Calculated results with some random noise added

We ran approximate HSE06 on Ti on Hf's site next to Y on Hf's site in polar orthorhombic HfO2 and found that its fixed-charge binding energy (q = -1) is 0.09 eV.